A fitted model's guesses for materials that may not exist (not calculations):

When AgAlP2O7 (P21/c) is calculated with ML-r²SCAN + SOC, the spin-splitting coefficient αVB is 0.0000 eV Å.
We ran ML-r²SCAN + SOC on Cs2Be2S3 (C2/c) and found that its spin-splitting coefficient αVB is 0.0000 eV Å.
When GaF4 (I4/mmm) is calculated with ML-r²SCAN + SOC, the spin-splitting coefficient αVB is 0.0000 eV Å.
When K4Ru2OBr10 (I4/mmm) is calculated with ML-r²SCAN + SOC, the spin-splitting coefficient αVB is 0.0000 eV Å.
We ran ML-r²SCAN + SOC on Rb12Li14Al4Te3O28 (Fmm2) and found that its spin-splitting coefficient αVB is 0.0470 eV Å.
We ran ML-r²SCAN + SOC on Ta6Ir2Pt5Sn7 (Cc) and found that its spin-splitting coefficient αVB is 0.2224 eV Å.
When LiPbGaF6 (P-31c) is calculated with ML-r²SCAN + SOC, the spin-splitting coefficient αVB is 0.0000 eV Å.
When La3SrAlTe7 (P63) is calculated with ML-r²SCAN + SOC, the spin-splitting coefficient αVB is 0.2401 eV Å.
When MgGe2F8 (C2/m) is calculated with ML-r²SCAN + SOC, the spin-splitting coefficient αVB is 0.0000 eV Å.
When C7H9Cl4Hg2BiO (P-1) is calculated with ML-r²SCAN + SOC, the spin-splitting coefficient αVB is 0.0000 eV Å.
When Ag12P6Se14O7 (R-3) is calculated with ML-r²SCAN + SOC, the spin-splitting coefficient αVB is 0.0000 eV Å.
We ran ML-r²SCAN + SOC on CsRbSbF5 (Cmcm) and found that its spin-splitting coefficient αVB is 0.0000 eV Å.
When Cs4K2Ce2Ge2CS10 (R3) is calculated with ML-r²SCAN + SOC, the spin-splitting coefficient αVB is 0.0731 eV Å.
We ran ML-r²SCAN + SOC on H26C19BrClO6 (P212121) and found that its spin-splitting coefficient αVB is 0.0718 eV Å.
We ran ML-r²SCAN + SOC on Sn4Se7 (C2) and found that its spin-splitting coefficient αVB is 0.2393 eV Å.
We ran ML-r²SCAN + SOC on CaLa2Te4 (Pnma) and found that its spin-splitting coefficient αVB is 0.0000 eV Å.